Machine-learning estimates, not calculations

According to ML-estimated r2SCAN+rVV10, P-3m1 PtS2(0001) on F-43m GaN(111)A has a work of separation of 1.53 J/m².

At the ML-estimated r2SCAN+rVV10 level, a RbAu(110)/CuInSe₂(103) stack shows a work of separation of 0.75 J/m².

At the ML-estimated r2SCAN+rVV10 level, a HfW₂(110)/HfB₂(0001) stack shows a work of separation of 5.97 J/m².

At the ML-estimated r2SCAN+rVV10 level, a TaO₂(101)/YTaO₄(001) stack (remark: this method failed a lab check: work of separation) shows a work of separation of 2.58 J/m².

According to ML-estimated r2SCAN+rVV10, P63/mmc Ta2AlC(0001) on P63/mmc Tb(10-10) has a work of separation of 3.36 J/m².

At the ML-estimated r2SCAN+rVV10 level, a ZnTiO₃(101̄4)/NdCuS₂(001) stack shows a work of separation of 0.86 J/m².

At the ML-estimated r2SCAN+rVV10 level, Fe(110) on Mo-ended SrMoO₃(001) (remark: this method has passed no lab check, and failed one on pairs that react) shows a work of separation of 2.85 J/m².

According to ML-estimated r2SCAN+rVV10, an Al(100)/ZrRh₃(100) stack has a work of separation of 6.18 J/m².

At the ML-estimated r2SCAN+rVV10 level, a LaRu₂(100)/YScO₃(100) stack (remark: this method failed a lab check: work of separation) shows a work of separation of 1.71 J/m².

At the ML-estimated r2SCAN+rVV10 level, a Ti₂O(0001)/Cu(100) stack shows a work of separation of 4.23 J/m².

According to ML-estimated r2SCAN+rVV10, Pt(001) on NbO(110) (remark: this method has passed no lab check, and failed one on pairs that react) has a work of separation of 3.91 J/m².

At the ML-estimated r2SCAN+rVV10 level, a DyH₂(111)/6H SiC(0001)B stack (remark: this method failed a lab check: work of separation) shows a work of separation of 3.32 J/m².